Estimates, from a fitted model

For each compound: ML-estimated band gap [electron-volts]; ML-estimated bulk modulus K [gigapascals]
LiFe2AgSe4: 0.8, 38.9
Na2CeP2O8: 2.6, 63
Cu1.95Mn0.05PbO2: 1.7, 59
CsV(HO2)2: 3.4, 22.1
Co4Sb2I3: 1.3, 32.4
LiRhP2O7: 2.7, 66
K2In2B2O7: 3.7, 72
Sn0.9Hf0.1O2: 4.1, 212
Li1.2Na1.8Ba2NbSb4 [C2/c, monoclinic]: 0.61, 28.0
LaBi3TeO9: 2.7, 95
Fe1.94Mn0.06O3: 2.1, 208
BaPd0.9Cu0.1I4O12: 1.9, 31.9
SrS0.9O0.1: 4.1, 57
GeClO [Pmmn]: 4.5, 17.3
Ba2.19La0.33Sn0.67Sb2.81Se8: 1.2, 29.1
BaAg2Se2: 1.6, 46.9
tellurium tetrabromide: 2.4, 10.4
CuH2N: 3.1, 28.8
Nb7Cu3O19: 1.7, 132
In0.1Ga0.9As: 1.3, 72
Al0.87Ga0.13Sb0.441As0.559: 1.6, 66
Li2Zn(SnS3)2 [Fdd2, orthorhombic]: 3.0, 34.5
La0.8AgIn0.2Se2: 1.5, 57
Ba2AlSbO6 [P21/c, monoclinic]: 3.9, 166
Li2Ge(PSe3)2: 1.8, 25.3
KGeAs: 0.9, 35.7
BaCuOF: 3.1, 63
Sr5O3: 1.0, 37.5
K0.85Rb0.15SmSe2: 2.9, 36.8
Rb0.25Cs0.75Dy2Cl7: 6.2, 21.5
CuGa0.68Cr0.32O2: 2.7, 174
Eu1.97Dy0.03Ta2O7: 2.2, 159